Surrogate-model predictions

At the ML-estimated r2SCAN+rVV10 level, the Pm$\bar{3}$m YB$_6$ (111)/P4/mmm MnGa (001) interface shows a work of interfacial separation of 2.81 J/m².

At the ML-estimated r2SCAN+rVV10 level, the Fd$\bar{3}$m MgCu$_2$ (111)/C2/m Pt$_3$Si (11$\bar{1}$) interface shows a work of interfacial separation of 3.52 J/m².

At the ML-estimated r2SCAN+rVV10 level, P6/mmm NbAu2(11-20) on I41/amd MoB(001) shows a work of interfacial separation of 3.96 J/m².

According to ML-estimated r2SCAN+rVV10, the P6/mmm CoSn (0001)/P6$_3$/mmc InSe (0001) interface (remark: this method failed a lab check: work of separation) has a work of interfacial separation of 1.02 J/m².

At the ML-estimated r2SCAN+rVV10 level, the P6/mmm YCo$_5$ (10$\bar{1}$0)/Cmcm BaPd (010) interface shows a work of interfacial separation of 2.22 J/m².

According to ML-estimated r2SCAN+rVV10, the Fm$\bar{3}$m Pb (111)/R$\bar{3}$m YOF (0001) interface (remark: this method failed a lab check: work of separation) has a work of interfacial separation of 0.29 J/m².

According to ML-estimated r2SCAN+rVV10, the Pbcn Mo$_2$C (111)/Pm$\bar{3}$n V$_3$Sb (100) interface has a work of interfacial separation of 4.61 J/m².

At the ML-estimated r2SCAN+rVV10 level, P4/mbm Mo3B2(110) on Fm-3m ZrB12(110) shows a work of interfacial separation of 5.07 J/m².

At the ML-estimated r2SCAN+rVV10 level, the I4/mcm Ta$_5$Si$_3$ (211)/Fm$\bar{3}$m BaTe (100) interface (remark: this method failed a lab check: work of separation) shows a work of interfacial separation of 0.91 J/m².

According to ML-estimated r2SCAN+rVV10, the P6$_3$/mmc Os (10$\bar{1}$0)/Pnma BaCu$_2$Se$_2$ (100) interface (remark: this method failed a lab check: work of separation) has a work of interfacial separation of 2.69 J/m².

According to ML-estimated r2SCAN+rVV10, the P6$_3$/mmc Cd (10$\bar{1}$1)/P$\bar{6}$m2 MoC (10$\bar{1}$0) interface has a work of interfacial separation of 2.05 J/m².

At the ML-estimated r2SCAN+rVV10 level, the P4$_2$/mbc SeO$_2$ (100)/Pnma SrCaGe (001) interface shows a work of interfacial separation of 2.83 J/m².

According to ML-estimated r2SCAN+rVV10, the Fm$\bar{3}$m LaSb (100)/R3m RbIO$_3$ (11$\bar{2}$0) interface (remark: this method failed a lab check: work of separation) has a work of interfacial separation of 0.81 J/m².

According to ML-estimated r2SCAN+rVV10, P63/mmc GaSe(0001) on Pnma LaRhO3(110) has a work of interfacial separation of 0.47 J/m².

At the ML-estimated r2SCAN+rVV10 level, AgMg (110)/bixbyite-type Y$_2$O$_3$ (110) (remark: this method failed a lab check: a work of adhesion's change between two substrates) shows a work of separation (WoS) of 1.41 J/m².

At the ML-estimated r2SCAN+rVV10 level, the I4$_1$/amd Sn (110)/Ccce AuSn$_4$ (001) interface shows a work of interfacial separation of 0.98 J/m².

According to ML-estimated r2SCAN+rVV10, the P2$_1$/c MoO$_2$ (010)/P4/mmm BaNb$_4$O$_6$ (001) interface has a work of interfacial separation of 1.49 J/m².

At the ML-estimated r2SCAN+rVV10 level, Pd(111) on Ta2C(01−11) (anti-CdI2 structure) (remark: this method has passed no lab check, and failed one on pairs that react) shows a work of separation (WoS) of 4.31 J/m².

At the ML-estimated r2SCAN+rVV10 level, the P6/mmm LaGa$_2$ (10$\bar{1}$1)/P6$_3$/mmc MnSb (10$\bar{1}$0) interface shows a work of interfacial separation of 1.56 J/m².

At the ML-estimated r2SCAN+rVV10 level, the Pm$\bar{3}$m Ti$_3$AlC (100)/Pm$\bar{3}$m SrTl (111) interface shows a work of interfacial separation of 1.75 J/m².

According to ML-estimated r2SCAN+rVV10, P42/mnm CrO2(110) on Pm-3m TbHg(110) has a work of interfacial separation of 3.59 J/m².

At the ML-estimated r2SCAN+rVV10 level, the Pnma Ni$_3$B (010)/R$\bar{3}$m YOF (0001) interface (remark: this method failed a lab check: work of separation) shows a work of interfacial separation of 0.85 J/m².

At the ML-estimated r2SCAN+rVV10 level, I4/mmm TiAl3(112) on P42/mnm Ti2N(110) shows a work of interfacial separation of 3.09 J/m².

At the ML-estimated r2SCAN+rVV10 level, the P6$_3$/mmc Be (0001)/Fd$\bar{3}$m PrPt$_2$ (100) interface shows a work of interfacial separation of 3.21 J/m².

According to ML-estimated r2SCAN+rVV10, Ta (110)/Zr-ended orthorhombic perovskite-type CaZrO$_3$ (010) (remark: this method failed a lab check: a work of adhesion's change between two substrates) has a work of separation (WoS) of 2.26 J/m².

According to ML-estimated r2SCAN+rVV10, Fm-3m Pt(100) on Fm-3m NaBr(110) (remark: this method failed a lab check: work of separation) has a work of interfacial separation of 0.79 J/m².

At the ML-estimated r2SCAN+rVV10 level, the P6$_3$/mmc Tm (10$\bar{1}$0)/Pm$\bar{3}$m PrHg (110) interface shows a work of interfacial separation of 1.98 J/m².

According to ML-estimated r2SCAN+rVV10, P-3m1 Ag2F(10-10) on Ibam SiSe2(010) (remark: this method failed a lab check: work of separation) has a work of interfacial separation of 0.44 J/m².

According to ML-estimated r2SCAN+rVV10, the Cmce Ga (111)/Fm$\bar{3}$m TiC (100) interface has a work of interfacial separation of 2.03 J/m².

According to ML-estimated r2SCAN+rVV10, the I4/mmm Y$_2$BiO$_2$ (001)/P$\bar{4}$2m AgIn$_5$Se$_8$ (001) interface (remark: this method failed a lab check: work of separation) has a work of interfacial separation of 2.06 J/m².

According to ML-estimated r2SCAN+rVV10, the Fddd TiSi$_2$ (111)/I$\bar{4}$2d AgAlSe$_2$ (101) interface (remark: this method failed a lab check: work of separation) has a work of interfacial separation of 1 J/m².

According to ML-estimated r2SCAN+rVV10, Pnma PtSi(011) on P6/mmm YGa2(11-20) has a work of interfacial separation of 2.22 J/m².